Task: estimate the ML-DFT (r2SCAN) result for Zr$_{3}$N$_{2}$S(10$\bar{1}$0) [P6$_{3}$/mmc].
Answer: surface energy per unit area 1.6 J/m2

Task: estimate the ML-r2SCAN+U and HSE06 result for MnIn(PO$_{4}$)$_{2}$ [Pna2$_{1}$].
Answer: static dielectric constant 8

Task: estimate the ML-DFT (r2SCAN) result for AgIn on amorphous HfSiO4 (remark: a learned potential made the glass).
Answer: unrelaxed W$_{ad}$ 0.2 J/m2

Task: estimate the ML model of a dielectric-dependent hybrid + spin-orbit coupling result for the BaTiO$_{3}$/Ca$_{0.5}$Pb$_{0.5}$Sn$_{0.5}$Ti$_{0.5}$O$_{3}$ heterojunction on a (001) Ca$_{0.5}$Pb$_{0.5}$Sn$_{0.5}$Ti$_{0.5}$O$_{3}$ substrate (remark: this method failed a lab check).
Answer: valence band discontinuity ΔE$_{v}$ (positive if higher in the first layer) -0.9 eV

Q: What does ML-r2SCAN+rVV10 give for CsRbAgBi [P2$_{1}$/m]?
A: The rigidity modulus is 7 GPa.

Q: What does ML-DFT (r2SCAN) give for BaAgInF$_{6}$ [P312]?
A: The rigidity modulus is 12 GPa.

Q: What does ML-hybrid DFT (HSE06) give for BaMg9Si2Sn3 [Fmm2]?
A: The predicted E$_{gap}$ is 0.1 eV.

Q: What does ML-DFT (r2SCAN) give for the SiGe (110)–ZrCu$_{5}$ interface?
A: The interfacial energy γ is 0.5 J/m2.

Q: What does an ML model of a dielectric-dependent hybrid + spin-orbit coupling give for the NaTa$_{0.25}$Sb$_{0.75}$O$_{3}$/PbZr$_{0.25}$Ge$_{0.75}$O$_{3}$ heterojunction on a (001) SrZrO$_{3}$ substrate (remark: this method failed a lab check)?
A: The conduction band discontinuity ΔE$_{c}$ (positive if higher in the second layer) is 0.8 eV.

Task: estimate the ML-r2SCAN with HSE06 band edges result for the $\mathrm{Cr_{In}}$ defect in In$_{2}$TeO$_{6}$ [P321] (in the growth limit that most favours this defect) (remark: further charges may be stable).
Answer: defect formation energy with E$_{F}$ halfway between the VBM and CBM -0.2 eV

Task: estimate the ML-r2SCAN with HSE06 band edges result for the AlP (001)–WNi$_{4}$ interface (remark: this method failed a lab check).
Answer: n-type Schottky barrier 0.8 eV

Task: estimate the ML-DFT (r2SCAN) result for the In$_{2}$AsP (001)–NiSi interface.
Answer: interfacial energy γ 1.2 J/m2